# Properties predicted by machine learning for real and hypothetical materials (not simulated directly)

We ran ML-r²SCAN on a neutral oxygen vacancy (V_O) in tetragonal O₄₈Sr₁₃Ta₁₆ (#123) (O-rich regime) and found that its ΔEf is 6.58 eV. When Cu3Au(111) on PbWO4(101) (scheelite structure) is calculated with ML-r2SCAN+rVV10 with HSE06 band edges, the ΦBn is 2.07 eV. When a neutral nitrogen vacancy (V_N) in trigonal B₂N₂O₉Sn₃Ti₂Zr (#149) (N-rich regime) is calculated with ML-r²SCAN, the ΔEf is 8.44 eV. When orthorhombic Hf₅Ni₃Pt₂ (#59) is calculated with ML-r²SCAN (remark: without LO-TO splitting), the highest Γ-point phonon frequency is 216 cm^-1. We ran ML-r2SCAN+rVV10 on Sc3Se4 (R-3m) and found that its modulus of rigidity (G) is 26.0 GPa. We ran ML-r2SCAN with HSE06 band edges on lithium on the strontium site (Li_Sr) in trigonal O₆SnSrTe (#149) (remark: further charges may be stable) and found that its transition level ε(0/1-) measured from the VBM is 1.46 eV. When a hydrogen interstitial (Hᵢ) in monoclinic Mo₄O₁₆Rb₄Th (#15) is calculated with ML-HSE (remark: further charges may be stable), the transition level ε(1+/0) measured from the VBM is 3.77 eV. When the interface of β-In₀.₂₅Ga₁.₇₅O₃ with β-Al₁.₅Ga₀.₅O₃, (010) orientation, at the in-plane lattice constant of β-Al₀.₂₅In₀.₂₅Ga₁.₅O₃ is calculated with an ML model of a dielectric-dependent hybrid + SOC (remark: this method failed a lab check), the VBO (β-In₀.₂₅Ga₁.₇₅O₃ relative to β-Al₁.₅Ga₀.₅O₃) is 0.10 eV.